Estimates, from a fitted model

Each compound, then its ML-estimated band gap [electron-volts]
Cu2Ag2GeS4: 1.7
BaMgSO: 4.1
Mg2Ge0.25Si0.75: 0.76
Ga2Se0.9Te2.1: 1.3
Zn0.7Mn0.3Te: 2.1
Sr2.82Ca0.18MgTa2O9: 4.5
Ce0.5Sm0.5ZnSbO: 0.63
KH2N0.98P0.02 (space group P2_1/m): 3.5
ErCdAgSe3 (space group Cmcm): 1.8
Cs2SnI5.6Cl0.4: 1.3
Ge2WO5: 2.9
Bi2Ti2SiO9: 3.5
Ca3Se3ClN8: 3.2
Hg0.17Zn0.83Te: 1.4
Cs4LuSbBr12: 2.6
MoS0.1Se1.9: 1.5
MnTe0.96Se0.04: 1.7
PtH8N2F4: 3.6
Cs0.95K0.05: 3.4
Cs3YbMo3O12: 3.1
Cu2ZnSnSe0.6S3.4 (space group I-42m): 1.4
Mg2Al2S2O3: 5.3
K3CuSi3Se8: 2.1
Rb2AgBr2Cl: 3.6
In0.91Ni0.09TaO4: 4.6
Cs3K2PPdS6: 2.1
CsPb0.6Sn0.4I3: 1.4
Ba0.6Sr1.4Sb: 0.53
Ge0.2Te0.5Pb0.8Se0.5: 0.35
niobium dioxychloride: 3.0
TlAsSeO: 1.7
Cu2.03Zn1.04Ge0.66Si0.31Se3.88S0.12: 1.5